# Surrogate-model predictions for materials that may not exist

## PbHf0.75Sn0.25O3/Sr0.5Ca0.5HfO3 on PbHfO3(001)
an ML model of a dielectric-dependent hybrid with spin–orbit coupling results
remark: this method failed a lab check
electron barrier from the first layer into the second: 1.86 eV

## junction between β-InGaO3 and β-Al1.5In0.5O3, coherently strained to (−201)-oriented β-AlIn0.5Ga0.5O3
an ML model of a dielectric-dependent hybrid with spin–orbit coupling results
remark: this method failed a lab check
electron barrier from the first layer into the second: 1.34 eV

## junction between PbTiO3 and KTa0.75Nb0.25O3, coherently strained to (001)-oriented K0.5Ag0.5Nb0.75Sb0.25O3
an ML model of a dielectric-dependent hybrid with spin–orbit coupling results
remark: this method failed a lab check
electron barrier from the first layer into the second: -0.06 eV

## junction between SrTiO3 and BaHf0.25Ti0.75O3, coherently strained to (001)-oriented CaZr0.5Ti0.5O3
an ML model of a dielectric-dependent hybrid with spin–orbit coupling results
remark: this method failed a lab check
electron barrier from the first layer into the second: -0.20 eV

## junction between β-Al1.5In0.25Ga0.25O3 and β-Al0.75Ga1.25O3, coherently strained to (010)-oriented β-In0.25Ga1.75O3
an ML model of a dielectric-dependent hybrid with spin–orbit coupling results
remark: this method failed a lab check
electron barrier from the first layer into the second: -0.22 eV

## junction between La0.5Bi0.5GaO3 and PbHfO3, coherently strained to (001)-oriented NdScO3
an ML model of a dielectric-dependent hybrid with spin–orbit coupling results
remark: this method failed a lab check
electron barrier from the first layer into the second: -0.40 eV

## junction between β-AlGaO3 and β-Ga2O3, coherently strained to (010)-oriented β-Al0.75Ga1.25O3
an ML model of a dielectric-dependent hybrid with spin–orbit coupling results
remark: this method failed a lab check
electron barrier from the first layer into the second: -1.14 eV

## LaGaO3/Ba0.5Sr0.5TiO3 on BaSnO3(001)
an ML model of a dielectric-dependent hybrid with spin–orbit coupling results
remark: this method failed a lab check
electron barrier from the first layer into the second: -1.68 eV

## junction between β-Al1.5In0.5O3 and β-Al0.25In0.25Ga1.5O3, coherently strained to (−201)-oriented β-Al1.25Ga0.75O3
an ML model of a dielectric-dependent hybrid with spin–orbit coupling results
remark: this method failed a lab check
electron barrier from the first layer into the second: -0.86 eV

## junction between LaScO3 and NaSbO3, coherently strained to (001)-oriented LaScO3
an ML model of a dielectric-dependent hybrid with spin–orbit coupling results
remark: this method failed a lab check
electron barrier from the first layer into the second: -3.89 eV

## junction between BiGaO3 and SrSnO3, coherently strained to (001)-oriented PrScO3
an ML model of a dielectric-dependent hybrid with spin–orbit coupling results
remark: this method failed a lab check
electron barrier from the first layer into the second: -0.14 eV

## junction between AgNbO3 and KTaO3, coherently strained to (001)-oriented NaTa0.25Nb0.75O3
an ML model of a dielectric-dependent hybrid with spin–orbit coupling results
remark: this method failed a lab check
electron barrier from the first layer into the second: 0.60 eV

## junction between BaHf0.25Ti0.75O3 and SrHfO3, coherently strained to (001)-oriented GdScO3
an ML model of a dielectric-dependent hybrid with spin–orbit coupling results
remark: this method failed a lab check
electron barrier from the first layer into the second: 2.38 eV

## junction between LaGaO3 and LaAl0.25Sc0.75O3, coherently strained to (001)-oriented LSAT
an ML model of a dielectric-dependent hybrid with spin–orbit coupling results
remark: this method failed a lab check
electron barrier from the first layer into the second: 0.64 eV

## junction between Ba0.5Ca0.5HfO3 and BiYO3, coherently strained to (001)-oriented SrTiO3
an ML model of a dielectric-dependent hybrid with spin–orbit coupling results
remark: this method failed a lab check
electron barrier from the first layer into the second: -0.87 eV

## junction between CaTiO3 and K0.5Ag0.5Ta0.25Nb0.75O3, coherently strained to (001)-oriented SrTiO3
an ML model of a dielectric-dependent hybrid with spin–orbit coupling results
remark: this method failed a lab check
electron barrier from the first layer into the second: -0.75 eV

## junction between β-Al0.75In0.5Ga0.75O3 and β-Al0.75In0.25GaO3, coherently strained to (010)-oriented β-Al0.25Ga1.75O3
an ML model of a dielectric-dependent hybrid with spin–orbit coupling results
remark: this method failed a lab check
electron barrier from the first layer into the second: 0.59 eV

## junction between β-Ga2O3 and β-Al1.5Ga0.5O3, coherently strained to (010)-oriented β-Ga2O3
an ML model of a dielectric-dependent hybrid with spin–orbit coupling results
remark: this method failed a lab check
electron barrier from the first layer into the second: 1.46 eV

## junction between CaSnO3 and BiIn0.25Lu0.75O3, coherently strained to (001)-oriented SrTiO3
an ML model of a dielectric-dependent hybrid with spin–orbit coupling results
remark: this method failed a lab check
electron barrier from the first layer into the second: 0.45 eV

## junction between LaLuO3 and BaSnO3, coherently strained to (001)-oriented SrZrO3
an ML model of a dielectric-dependent hybrid with spin–orbit coupling results
remark: this method failed a lab check
electron barrier from the first layer into the second: -4.04 eV

## junction between PbTiO3 and K0.5Ag0.5Ta0.5Sb0.5O3, coherently strained to (001)-oriented AgNbO3
an ML model of a dielectric-dependent hybrid with spin–orbit coupling results
remark: this method failed a lab check
electron barrier from the first layer into the second: 1.15 eV

## junction between YLuO3 and Sr0.5Ca0.5Zr0.5Hf0.5O3, coherently strained to (001)-oriented GdScO3
an ML model of a dielectric-dependent hybrid with spin–orbit coupling results
remark: this method failed a lab check
electron barrier from the first layer into the second: -1.18 eV

## junction between SrHfO3 and K0.5Ag0.5TaO3, coherently strained to (001)-oriented Sr0.5Pb0.5SnO3
an ML model of a dielectric-dependent hybrid with spin–orbit coupling results
remark: this method failed a lab check
electron barrier from the first layer into the second: -2.23 eV

## junction between Sr0.5Pb0.5Zr0.75Hf0.25O3 and YInO3, coherently strained to (001)-oriented KTa0.75Nb0.25O3
an ML model of a dielectric-dependent hybrid with spin–orbit coupling results
remark: this method failed a lab check
electron barrier from the first layer into the second: 0.27 eV

## Ba0.5Sr0.5Hf0.25Sn0.75O3/Na0.5Ag0.5TaO3 on SrTiO3(001)
an ML model of a dielectric-dependent hybrid with spin–orbit coupling results
remark: this method failed a lab check
electron barrier from the first layer into the second: -0.91 eV

## junction between β-Al0.75In0.5Ga0.75O3 and β-Al1.5Ga0.5O3, coherently strained to (−201)-oriented β-Ga2O3
an ML model of a dielectric-dependent hybrid with spin–orbit coupling results
remark: this method failed a lab check
electron barrier from the first layer into the second: 1.01 eV

## β-Al0.25In0.25Ga1.5O3/β-Al0.75In0.5Ga0.75O3 on β-Ga2O3(010)
an ML model of a dielectric-dependent hybrid with spin–orbit coupling results
remark: this method failed a lab check
electron barrier from the first layer into the second: -0.03 eV

## junction between Sr0.5Pb0.5Hf0.25Sn0.75O3 and AgNbO3, coherently strained to (001)-oriented GdScO3
an ML model of a dielectric-dependent hybrid with spin–orbit coupling results
remark: this method failed a lab check
electron barrier from the first layer into the second: -1.84 eV

## β-Al0.5In0.25Ga1.25O3/β-AlGaO3 on β-Al0.5Ga1.5O3(−201)
an ML model of a dielectric-dependent hybrid with spin–orbit coupling results
remark: this method failed a lab check
electron barrier from the first layer into the second: 0.60 eV

## junction between β-Al0.5In0.5GaO3 and β-Ga2O3, coherently strained to (−201)-oriented β-Ga2O3
an ML model of a dielectric-dependent hybrid with spin–orbit coupling results
remark: this method failed a lab check
electron barrier from the first layer into the second: -0.10 eV

## junction between KNb0.75Sb0.25O3 and K0.5Na0.5NbO3, coherently strained to (001)-oriented SrTiO3
an ML model of a dielectric-dependent hybrid with spin–orbit coupling results
remark: this method failed a lab check
electron barrier from the first layer into the second: 0.05 eV

## junction between Ba0.5Sr0.5Sn0.5Ti0.5O3 and Sr0.5Ca0.5SnO3, coherently strained to (001)-oriented YScO3
an ML model of a dielectric-dependent hybrid with spin–orbit coupling results
remark: this method failed a lab check
electron barrier from the first layer into the second: -0.80 eV